Estimates for ideal, clean interfaces

With estimated r²SCAN+rVV10, we obtain for orthorhombic ZrSi(010)/orthorhombic Ir2Si(001) a work of separation of 3.8 J/m². With estimated r²SCAN+rVV10, we obtain for hexagonal Zr5Al3C(10-11)/ε-Ni3N(0001) a work of separation of 4.1 J/m².